* Ti₃Al/amorphous HfO₂: ML-DFT (r2SCAN) (remark: a learned potential made the glass) unrelaxed work of separation 3.60 J m⁻²
* tetragonal Sr₂AuIn₇ intermetallic in #115, (101) slab: an ML model of the study of adsorption in HSE06+D4 (starting from r²SCAN's structures) HSE06+D4 adsorption energy of fluorine -1.84 eV
* tetragonal AgZn₂InSe₄ (silver zinc indium selenide) in #121, As on the Se site (As_Se): ML-hybrid DFT (HSE06) (remark: further charges may be stable) (0/-1) CTL above the VBM 0.67 eV
* rhombohedral CaBr₂ (calcium bromide) in #166: ML-DFT (r2SCAN) predicted VBM–CBM gap 5.00 eV
* orthorhombic Sc₂AlSe (scandium aluminum selenide) in #63: ML-DFT (r2SCAN) modulus of rigidity (G) 50 GPa
* monoclinic Sr₂RhAu intermetallic in #11: ML-DFT (r2SCAN) B_0 45.1 GPa
* amorphous Tb1O1.29N0.14 on 4H-SiC: ML-r²SCAN with hybrid band edges (remark: a learned potential made the glass; this method failed a lab check; 4f levels left out) conduction-band offset ΔE_c (insulator minus the semiconductor) -0.19 eV
* amorphous C90Ta10 at 3.102 g/cm³: ML-r²SCAN+rVV10 (remark: a learned potential made the glass) formation energy 0.56 eV/atom
* glassy P₂₇.₂B₆.₄O₄₄.₅N₂₁.₉: ML-DFT (r2SCAN) (remark: a learned potential made the glass) total dielectric constant (electronic + ionic) 5.35
* Pnma BaCO3(001) on P3221 SiO2(10-10): ML-r²SCAN+rVV10 (remark: this method failed a lab check) interface separation energy 1.68 J m⁻²
* V₂C(110) contact on LuVO₄(110): ML-r²SCAN+rVV10 with HSE06 band edges (remark: this method failed a lab check) electron barrier height 0.44 eV
* tetragonal Ga₃Ag₅HgGeSe₄S₆ in #102: ML-HSE06+D3 predicted VBM–CBM gap 1.54 eV
* Pm-3m RuAl(111) on P21/m TiS3(001): ML-r²SCAN+rVV10 with HSE06 band edges (remark: this method failed a lab check) electron barrier height 0.10 eV
* Ru(10-11) covered by HfH₂(101): ML-r²SCAN+rVV10 (remark: this method failed a lab check) interface separation energy 4.23 J m⁻²
* CsRbSn2P2 in P21/m: ML-hybrid DFT (HSE06) ε_∞ 7.00
* amorphous SiO₂/HfO₂ with a mixed-oxide dipole layer (75% Ti, 25% La): ML-DFT (r2SCAN) (remark: a learned potential made the glass; this method failed a lab check; the HfO2 is largely crystalline) threshold voltage shift -0.219 V